Estimates for ideal, clean interfaces

Task: estimate the ML-r2SCAN+rVV10 result for a cubic ruthenium aluminide (100)/tetragonal Nb5Te4(110) junction.
Answer: interfacial work of separation 3.06 J/m2

Q: What does ML-r2SCAN+rVV10 give for a fcc copper(110)/tetragonal zirconium dihydride (112) junction?
A: The interfacial work of separation is 2.47 J/m2.

Q: What does ML-r2SCAN+rVV10 give for a rhombohedral Pt3Te4(0001)/cubic copper(I) bromide (111)A junction (remark: this method failed a lab check: work of separation)?
A: The interfacial work of separation is 0.64 J/m2.

Task: estimate the ML-r2SCAN+rVV10 result for a fcc aluminum(111)/orthorhombic titanium monosilicide (110) junction.
Answer: interfacial work of separation 2.17 J/m2

Task: estimate the ML-r2SCAN+rVV10 result for a fcc gold(111)/tetragonal copper aluminum disulfide (103) junction (remark: this method failed a lab check: work of separation).
Answer: interfacial work of separation 1.1 J/m2

Q: What does ML-r2SCAN+rVV10 give for a cubic YZn(100)/tetragonal hafnium oxide (100) junction (remark: this method failed a lab check: work of separation)?
A: The interfacial work of separation is 2.34 J/m2.

Q: What does ML-r2SCAN+rVV10 give for a hexagonal rhenium(0001)/B20 PdGa(110) junction?
A: The interfacial work of separation is 3.64 J/m2.

Q: What does ML-r2SCAN+rVV10 give for an orthorhombic Ti6Ge5(010)/cubic yttrium dodecaboride (100) junction?
A: The interfacial work of separation is 3.22 J/m2.

Task: estimate the ML-r2SCAN+rVV10 result for a hexagonal Ta2GaC(0001)/tetragonal calcium hydride chloride (001) junction (remark: this method failed a lab check: work of separation).
Answer: interfacial work of separation 0.41 J/m2

Task: estimate the ML-r2SCAN+rVV10 result for an antiperovskite K3OI(110)/orthorhombic phosphorus(010) junction.
Answer: interfacial work of separation 0.28 J/m2

Q: What does ML-r2SCAN+rVV10 give for an anti-ThCr2Si2-type Gd2BiO2(001)/cubic gallium antimonide (100) junction (remark: this method failed a lab check: work of separation)?
A: The interfacial work of separation is 2.05 J/m2.

Q: What does ML-r2SCAN+rVV10 give for a D022 NbGa3(001)/hexagonal Ru7B3(0001) junction?
A: The interfacial work of separation is 4.38 J/m2.